Estimated by a model fitted to DFT

Calculations on R-3m Bi(0001) on Fm-3m Yb(111) with ML-r2SCAN+rVV10 yield a work of interfacial separation of 1.16 J m⁻².
Calculations on orthorhombic antiperovskite Ba3GeO (010) with a cubic PbTe (100) overlayer with ML-r2SCAN+rVV10 yield a work of interfacial separation of 0.68 J m⁻².
With ML-r2SCAN+rVV10, we obtain for cubic CsHgF3 (100) with a zircon-type GdVO4 (110) overlayer a work of interfacial separation of 1 J m⁻².
With ML-r2SCAN+rVV10, we obtain for cubic Rb2O (110) with a B2 HoMg (110) overlayer (remark: this method failed a lab check: work of separation) a work of interfacial separation of 1.26 J m⁻².
With ML-r2SCAN+rVV10, we obtain for cubic ErAuSn (110) with a cubic LuMg (100) overlayer (remark: this method failed a lab check: work of separation) a work of interfacial separation of 2.49 J m⁻².
Calculations on Ga (010) bonded to YOF (0001) with ML-r2SCAN+rVV10 (remark: this method failed a lab check: a work of adhesion's change between two substrates) yield a work of separation (WoS) of 0.28 J m⁻².
With ML-r2SCAN+rVV10, we obtain for cubic SrTiO3 (100) with a CrB-type NiB (010) overlayer (remark: this method failed a lab check: work of separation) a work of interfacial separation of 1.01 J m⁻².
Calculations on rhombohedral CuInO2 (11-20) with a hexagonal Ta2GaC (0001) overlayer with ML-r2SCAN+rVV10 (remark: this method failed a lab check: work of separation) yield a work of interfacial separation of 3.24 J m⁻².
With ML-r2SCAN+rVV10, we obtain for hexagonal Tm (10-10) with an orthorhombic PtGe (001) overlayer a work of interfacial separation of 4.13 J m⁻².
Calculations on perovskite YScO3 (110) with a hexagonal Nb4AlC3 (0001) overlayer with ML-r2SCAN+rVV10 (remark: this method failed a lab check: work of separation) yield a work of interfacial separation of 1.85 J m⁻².
With ML-r2SCAN+rVV10, we obtain for hexagonal ZrB2 (10-11) with a rutile RuO2 (110) overlayer a work of interfacial separation of 3.06 J m⁻².
With ML-r2SCAN+rVV10, we obtain for γ′-Cu3Al (100) with a CsCl-type LiTl (110) overlayer a work of interfacial separation of 1.76 J m⁻².
With ML-r2SCAN+rVV10, we obtain for rock-salt NdTe (100) with a B2 ErMg (110) overlayer a work of interfacial separation of 1.38 J m⁻².
With ML-r2SCAN+rVV10, we obtain for CoAl (110) bonded to Sn-ended Ti2SnC (0001) (remark: this method has passed no lab check, and failed one on pairs that react) a work of separation (WoS) of 2.68 J m⁻².
Calculations on tetragonal CuBSe2 (110) with an orthorhombic CaTi2O4 (010) overlayer with ML-r2SCAN+rVV10 (remark: this method failed a lab check: work of separation) yield a work of interfacial separation of 1.11 J m⁻².
With ML-r2SCAN+rVV10, we obtain for orthorhombic ZrGe2 (010) with an orthorhombic Ag3Sn (001) overlayer a work of interfacial separation of 1.82 J m⁻².